LaAuO2 (space group R-3m, No. 166)
functional: ML-r2SCAN
ion-clamped dielectric constant: 4.8

BaCd4O8 (space group R-3m, No. 166)
functional: ML-r2SCAN+U and HSE06
static k value: 11

(10-11) Zr5V3S surface (space group P6_3/mcm, No. 193)
functional: ML-PBEsol
E_vac − EF: 3.5 eV

TiRu (100) [Pm-3m] contact on CdCl2 (0001) [R-3m], lattice match 2
functional: ML-r2SCAN+rVV10 with HSE06 band edges
remark: this method failed a lab check
Ec − EF at the interface: 0.4 eV

(001) tetragonal Al2S3 surface, from the bulk band edges
functional: ML-r2SCAN
ionization energy: 6.1 eV

(001) Hf2Al5Ge surface (space group P-4m2, No. 115)
functional: ML-r2SCAN+rVV10
surface energy σ: 1.9 J m-2

Cr2AlC (0001) [P6_3/mmc] deposited on HfO2 (110) [Fm-3m], lattice match 2
functional: ML-r2SCAN+rVV10
remark: this method failed a lab check
ideal work of separation (W_sep): 2.2 J m-2

RuAl2 (space group I4/mmm), (114) surface
functional: ML-r2SCAN
surface energy σ: 2.2 J m-2